Machine-learning estimates, not calculations

P63/mmc AuSn(10-11) on Pm-3m CoGa(110) by ML-estimated r2SCAN+rVV10 -> W_sep 2.18 J m⁻²
MoN (10−10)–Rh (111) interface by ML-estimated r2SCAN+rVV10 (remark: this method has passed no lab check, and failed one on pairs that react) -> W_sep 3.41 J m⁻²